## Ra6Sc2W3O18 (radium scandium tungsten oxide) (space group R-3m, #166), (0001) facet, from the bulk band edges
ML-r²SCAN results
ionisation energy: 4.8 eV

## Ga2GeO5 (space group P21/c), (100) surface, from the bulk band edges
ML-HSE06 results
ionisation energy: 8.9 eV